Approximate values from a learned model (not simulated directly)

ML-r2SCAN run on Au7Mg2Pd2 [P1] finished: E_form = -0.33 eV per atom
ML-r2SCAN run on Cs3Mg3P6H3O20 [P-1, no. 2] finished: E_form = -2.47 eV per atom
ML-r2SCAN run on Ti2IrB3 [R-3m, no. 166] finished: E_form = -0.91 eV per atom
ML-r2SCAN run on Ti6C [R-3] finished: E_form = -0.26 eV per atom
ML-r2SCAN run on Sr2Bi2O5 [Pbam, no. 55] finished: E_form = -2.08 eV per atom
ML-r2SCAN run on Rh3AuAl4 [P4/mmm, no. 123] finished: E_form = -0.93 eV per atom
ML-PBEsol run on Zr8C2N3 [C2/m] finished: E_form = -1.23 eV per atom
ML-r2SCAN+U run on CaLaCoRuO6 [P21] finished: E_form = -2.42 eV per atom
ML-r2SCAN+rVV10 run on Rb2Tl3H5 [C2/m, no. 12] finished: E_form = -0.13 eV per atom
ML-r2SCAN run on Ge2RuWF2 [Cmce, no. 64] finished: E_form = -1.01 eV per atom
ML-r2SCAN run on Sc4CSb2N [P-3m1, no. 164] finished: E_form = -1.14 eV per atom
ML-r2SCAN run on Ti3OTa [Imm2] finished: E_form = -1.14 eV per atom